formula & functional & remark & formation energy [eV/atom] \\
\hline
Lu$_{0.52}$Si$_{0.42}$Ba$_{0.06}$O$_{x}$ glass & ML-r2SCAN+rVV10 & a learned potential made the glass & -3.41 \\
Se$_{0.51}$Sb$_{0.36}$Ge$_{0.1}$Si$_{0.03}$ glass & ML-r2SCAN+rVV10 & a learned potential made the glass & -0.14 \\